Surrogate-model predictions

TiW (110) [bcc (110)]/LuMg (110) interface
functional: estimated r²SCAN+rVV10
work of separation W$_{sep}$: 3.1 J m⁻²

Cu (110)/TiO (201) interface
functional: estimated r²SCAN+rVV10
work of separation W$_{sep}$: 2.4 J m⁻²

Pm-3m PrCd(100) on P63/mmc Ti2AlC(0001)
functional: estimated r²SCAN+rVV10
work of separation W$_{sep}$: 2.7 J m⁻²

P-3m1 Ta2C(01-11) on Pm-3m Ni3Ge(100)
functional: estimated r²SCAN+rVV10
work of separation W$_{sep}$: 5 J m⁻²

I4/mmm WSi2(101) on P4mm BaTiO3(110)
functional: estimated r²SCAN+rVV10
remark: this method failed a lab check: work of separation
work of separation W$_{sep}$: 1.6 J m⁻²

LaSe (100)/TaMoN (001) interface
functional: estimated r²SCAN+rVV10
work of separation W$_{sep}$: 1.2 J m⁻²

ZrB$_{2}$ (11-20)/LuNbO$_{4}$ (010) interface
functional: estimated r²SCAN+rVV10
remark: this method failed a lab check: work of separation
work of separation W$_{sep}$: 1.5 J m⁻²

AcH$_{2}$ (110)/AlSb (110) interface
functional: estimated r²SCAN+rVV10
remark: this method failed a lab check: work of separation
work of separation W$_{sep}$: 1.5 J m⁻²

Ta$_{2}$C (0001)/Ni$_{3}$Si (111) interface
functional: estimated r²SCAN+rVV10
work of separation W$_{sep}$: 5.3 J m⁻²

Ir(111) on V-ended V3Si(111) (A15 structure)
functional: estimated r²SCAN+rVV10
remark: this method has passed no lab check, and failed one on pairs that react
work of separation W$_{sep}$: 5.4 J m⁻²

In (001)/Y$_{5}$Ge$_{3}$ (10-10) interface
functional: estimated r²SCAN+rVV10
work of separation W$_{sep}$: 2 J m⁻²

Be (0001) bonded to YB-terminated YB$_{2}$ (11−21) (aluminium diboride type)
functional: estimated r²SCAN+rVV10
remark: this method has passed no lab check, and failed one on pairs that react
work of separation W$_{sep}$: 2.9 J m⁻²

P4/mmm NbIr(110) on Fdd2 Sr3As4(010)
functional: estimated r²SCAN+rVV10
remark: this method failed a lab check: work of separation
work of separation W$_{sep}$: 2.2 J m⁻²

TlBiS$_{2}$ (10-14)/BaMgF$_{4}$ (010) interface
functional: estimated r²SCAN+rVV10
work of separation W$_{sep}$: 0.5 J m⁻²

YH$_{2}$ (111)/NbTe$_{2}$ (20-1) interface
functional: estimated r²SCAN+rVV10
work of separation W$_{sep}$: 1.5 J m⁻²

I4/mmm In(110) on P6/mmm BaAg5(11-21)
functional: estimated r²SCAN+rVV10
work of separation W$_{sep}$: 1.5 J m⁻²

body-centered cubic W (111)/LaPd$_{3}$ (111) interface
functional: estimated r²SCAN+rVV10
work of separation W$_{sep}$: 3.3 J m⁻²

SiC$_{2}$N$_{4}$ (100)/NaI (100) interface
functional: estimated r²SCAN+rVV10
work of separation W$_{sep}$: 0.4 J m⁻²

I-42m Cu2ZnSiTe4(103) on I-42d AgGaSe2(103)
functional: estimated r²SCAN+rVV10
work of separation W$_{sep}$: 0.9 J m⁻²

Pnma NiSi(011) on P-62m Pd2Si(10-10)
functional: estimated r²SCAN+rVV10
work of separation W$_{sep}$: 2.9 J m⁻²

SiC$_{2}$N$_{4}$ (100)/Na$_{4}$OI$_{2}$ (001) interface
functional: estimated r²SCAN+rVV10
work of separation W$_{sep}$: 0.4 J m⁻²

LaPt$_{2}$ (111)/BaO (100) interface
functional: estimated r²SCAN+rVV10
remark: this method failed a lab check: work of separation
work of separation W$_{sep}$: 1 J m⁻²

SrSn (010)/V (100) interface
functional: estimated r²SCAN+rVV10
work of separation W$_{sep}$: 1.3 J m⁻²

Rh(111) on Ru-ended RuSi(111) (caesium chloride structure)
functional: estimated r²SCAN+rVV10
remark: this method has passed no lab check, and failed one on pairs that react
work of separation W$_{sep}$: 4 J m⁻²

Pm-3m HoHg(111) on Pmmn Cu3Al(100)
functional: estimated r²SCAN+rVV10
work of separation W$_{sep}$: 2.5 J m⁻²

NbRu (101)/Ge$_{2}$ON$_{2}$ (110) interface
functional: estimated r²SCAN+rVV10
remark: this method failed a lab check: work of separation
work of separation W$_{sep}$: 3.1 J m⁻²

ZrRh$_{3}$ (110)/ZnAl$_{2}$O$_{4}$ (100) interface
functional: estimated r²SCAN+rVV10
remark: this method failed a lab check: work of separation
work of separation W$_{sep}$: 3.3 J m⁻²

YH$_{2}$ (110)/PdTe (10-10) interface
functional: estimated r²SCAN+rVV10
work of separation W$_{sep}$: 1.8 J m⁻²

Al (001) bonded to Zr-terminated CaZrO$_{3}$ (010) (orthorhombic perovskite type)
functional: estimated r²SCAN+rVV10
remark: this method failed a lab check: a work of adhesion's change between two substrates
work of separation W$_{sep}$: 1.4 J m⁻²

Re (10-10)/Co$_{2}$MnGa (110) interface
functional: estimated r²SCAN+rVV10
work of separation W$_{sep}$: 4.8 J m⁻²

In (101)/CoCr$_{2}$O$_{4}$ (111) interface
functional: estimated r²SCAN+rVV10
remark: this method failed a lab check: work of separation
work of separation W$_{sep}$: 1.3 J m⁻²

Ni (111) bonded to MoO$_{2}$ (010) (tugarinovite type)
functional: estimated r²SCAN+rVV10
remark: this method has passed no lab check, and failed one on pairs that react
work of separation W$_{sep}$: 1.9 J m⁻²